Surrogate-model predictions

{"compound": "P4/nmm SnO(001) on R-3m CuCrO2(1-102)", "method": "ML-predicted r²SCAN+rVV10", "work per unit area to separate the interface into two free surfaces [J/m²]": 0.52}
{"compound": "Pm-3m NiAl(110) on P63/mmc Cd(10-11)", "method": "ML-predicted r²SCAN+rVV10", "work per unit area to separate the interface into two free surfaces [J/m²]": 2.08}